B6As(01-12) [R-3m] on a ZnSiAs2(110) [I-42d] substrate, lattice match 2 | ML-r2SCAN+rVV10 | dipole-induced potential shift at the interface 0.2 eV
ZnSnAs2(110) [I-42d] on a Zn2SnO4(101) [Imma] [spinel (111)] substrate | ML-r2SCAN+rVV10 | dipole-induced potential shift at the interface 0.8 eV
CuGaTe2(110) [I-42d] on a CuGaSe2(101) [I-42d] substrate | ML-r2SCAN+rVV10 | dipole-induced potential shift at the interface -0.2 eV
MoO3(100) [Pnma] on a Sb2Te2Se(0001) [R-3m] substrate | ML-r2SCAN+rVV10 | dipole-induced potential shift at the interface 1.9 eV